Rough figures, taken from calculations and perturbed at random.

Method: approximate DFT (r2SCAN); property: dopant energy in bulk Si relative to bulk Si0.75Ge0.25; structure: Te substituting for Ge or Si at the Si/Si0.75Ge0.25(001) interface (at a coverage of 1.66 × 10¹⁴ atoms cm⁻²) (remark: the alloy is an ordered stand-in); value: about -0.08 eV.
We consider a complex of an oxygen vacancy and an oxygen vacancy in rutile GeO2, for which the approximate hybrid DFT (HSE06) pair binding energy (isolated defects minus complex) for neutral defects is about 1.26 eV.
For a system consisting of amorphous Zr0.6Tm0.4O1.8 on InP (remark: a learned potential made the glass; this method failed its lab check; 4f levels left out), the approximate r2SCAN with hybrid band edges valence band offset (barrier for holes) is about 2.40 eV.
Approximate hybrid DFT (HSE06) puts the pair binding energy (isolated defects minus complex) for neutral defects for a complex of the hydrogen interstitial and a chlorine substitutional on tellurium in CdTe at 1.44 eV.
The value we adopt for the approximate r2SCAN+rVV10 separation work of a Ba2Nb5O9(001)/Al5C3N(0001) junction (remark: this method failed a lab check: work of separation) is 1.32 J m⁻².
The approximate HSE06 + SOC value of the conduction band step from In0.25Al0.75As0.6875Sb0.3125 to In0.25Ga0.75As for the junction between In0.25Al0.75As0.6875Sb0.3125 and InxGa1−xAs (x = 0.25), strained to InP (001) is -0.69 eV.
Property: energy at the Ga site in the second atomic layer of In0.25Ga0.75N relative to the main interface site; system: Cd in place of Ga or In at the interface of In0.25Ga0.75N on GaN(0001) (2.85×10¹⁴ per cm²) (remark: a nearly equal site gives another shift); approximate DFT (r2SCAN) value: about 0.17 eV.
For interstitial gold (Au_i) diffusion in garnet Al5Y3O12 (singly positive), we find the approximate hybrid DFT (HSE06) three-dimensional migration energy to be about 0.93 eV.
The upper limit on E_mig for 3D diffusion obtained with approximate DFT (r2SCAN) for the calcium–vacancy pair moving on the aluminum sublattice in θ-Al2O3 (net charge -4) (remark: r2SCAN's barrier changed by +0.33 eV from the smaller supercell to the larger, so it may not be converged in the cell's size) is 3.62 eV.
We consider the Rh Σ3(111) grain boundary with Cl substituted at the loose site and F at the tight site (3× supercell), for which the approximate DFT (r2SCAN) average segregation energy per defect is -1.20 eV.
At the approximate DFT (r2SCAN) level, the dopant energy difference (Si0.5Ge0.5 interior minus Si interior) for In in place of Ge or Si at the interface of Si0.5Ge0.5 on Si(001) (1.69×10¹⁴ per cm²) (remark: the alloy is an ordered stand-in) is -0.34 eV.
For the junction between Ge and Si0.59375Ge0.3125Sn0.09375, strained to Si0.875Sn0.125 (001), the approximate HSE06 + SOC conduction band step from Ge to Si0.59375Ge0.3125Sn0.09375 is -0.7 eV.
Approximate DFT (r2SCAN) predicts the shift in band alignment of GaAs with respect to germanium for an interstitial O atom at the GaAs-on-Ge(001) interface (at a coverage of 0.78 × 10¹⁴ atoms cm⁻²) (remark: a nearly equal site gives another shift) to be about 0.03 eV.
Property: Schottky barrier Φn; system: Sc3Si5 on top of GaAs(100) (remark: this method failed a lab check: a barrier's change between two contacts on one III–V crystal; this method failed a lab check: a barrier's change between two nitrides or other such compounds on Si or Ge); approximate r2SCAN with HSE06 band edges value: 0.11 eV.
Going by approximate DFT (r2SCAN), the average segregation energy per defect for a Σ5 twist (100) grain boundary in Cu with its roomy atom taken out should be about -0.70 eV.
This section concerns Ta migration by the vacancy mechanism in Al (Fm-3m, fcc, on Al's site, paired with a vacancy of Al), whose monovacancy formation energy in approximate DFT (r2SCAN) is about 1.21 eV.
Approximate r2SCAN+rVV10 with HSE06 band edges puts the conduction band step from Sb2Te2Se to GeSe for the GeSe/Sb2Te2Se vdW heterojunction at 1.18 eV.
